These calculated values have been blurred a little, so none is exact

[approximate DFT-HSE06] HfZrO4 (Pc), La on Hf's site next to N on O's site, an ordered alloy: (0/2-) CTL below the CBM = 3.31 eV